Output of a DFT surrogate for known or invented materials (not simulated directly)

At the ML-r²SCAN level, Br$_{8}$IrO$_{32}$P$_{7}$Sn$_{16}$ [#2] shows a high-frequency dielectric constant ε$_{∞}$ of 4.4.

At the ML-r²SCAN level, AsCa$_{6}$PSb$_{2}$ [#14] shows a clamped-ion permittivity ε$_{∞}$ computed with the r2SCAN functional of 7.7.

At the ML-r²SCAN level, CaCs$_{2}$O$_{2}$ [#14] shows a clamped-ion permittivity ε$_{∞}$ computed with the r2SCAN functional of 3.3.

According to ML-r²SCAN, O$_{6}$SnTiZn$_{2}$ [#164] has a high-frequency dielectric constant ε$_{∞}$ of 4.8.

According to ML-r²SCAN, Li2MgGeO4 [I-42m] has a clamped-ion permittivity ε$_{∞}$ computed with the r2SCAN functional of 2.9.

At the ML-r²SCAN and r²SCAN+rVV10 level, IrS$_{2}$SbZn [#29] shows a high-frequency dielectric constant ε$_{∞}$ of 11.

According to ML-HSE06, Y5V2O12 [Pmn21] has a high-frequency dielectric constant ε$_{∞}$ of 4.2.

According to ML-r²SCAN+U and HSE06, As$_{2}$FeO$_{6}$ [#162] has a high-frequency dielectric constant ε$_{∞}$ of 3.7.

At the ML-HSE06, on the structure from r²SCAN+rVV10 level, GaO$_{5}$Sr$_{2}$Y [#9] shows an electronic contribution to the relative permittivity at the HSE06 level of 3.4.

At the ML-r²SCAN level, AgAlNa$_{2}$P$_{2}$ [#72] shows a clamped-ion permittivity ε$_{∞}$ computed with the r2SCAN functional of 7.6.

At the ML-r²SCAN and HSE06 level, Gd3FeInS7 [P63] shows a high-frequency dielectric constant ε$_{∞}$ of 6.4.

According to ML-r²SCANh, Al$_{2}$GeMgN$_{4}$ [#82] has a high-frequency dielectric constant ε$_{∞}$ of 4.4.

According to ML-r²SCAN, La$_{2}$N$_{2}$Te$_{2}$Zr [#139] has a high-frequency dielectric constant ε$_{∞}$ of 10.

At the ML-r²SCAN level, Al$_{2}$CaP$_{4}$Sn [#1] shows a clamped-ion permittivity ε$_{∞}$ computed with the r2SCAN functional of 8.

According to ML-r²SCAN, Ba3Hf2GeRh2O15 [P1] has a high-frequency dielectric constant ε$_{∞}$ of 6.6.

At the ML-HSE06 level, In$_{2}$O$_{5}$Zn$_{2}$ [#194] shows a high-frequency dielectric constant ε$_{∞}$ of 3.9.

According to ML-HSE06, on the structure from r²SCANh, C$_{2}$Cd$_{3}$O$_{6}$ [#71] has an electronic contribution to the relative permittivity at the HSE06 level of 3.3.

At the ML-r²SCAN level, AlCa$_{2}$CrGa$_{14}$O$_{32}$S$_{2}$ [#1] shows a clamped-ion permittivity ε$_{∞}$ computed with the r2SCAN functional of 3.5.

At the ML-r²SCAN level, O$_{5}$SiY$_{2}$ [#62] shows a high-frequency dielectric constant ε$_{∞}$ of 3.5.

At the ML-HSE06 level, In$_{2}$O$_{37}$Ti$_{5}$V$_{6}$W$_{3}$ [#14] shows a high-frequency dielectric constant ε$_{∞}$ of 4.2.

According to ML-r²SCAN, B$_{6}$LiN [#38] has a high-frequency dielectric constant ε$_{∞}$ of 6.6.

According to ML-r²SCAN, AlBa$_{5}$FeHf$_{2}$S$_{12}$ [#61] has a high-frequency dielectric constant ε$_{∞}$ of 6.1.

At the ML-r²SCAN and r²SCAN+rVV10 level, Ge$_{3}$P$_{12}$Pb$_{6}$Se$_{32}$ [#217] shows a high-frequency dielectric constant ε$_{∞}$ of 8.

At the ML-HSE06 level, InO$_{4}$Rb$_{2}$Rh [#164] shows a high-frequency dielectric constant ε$_{∞}$ of 4.3.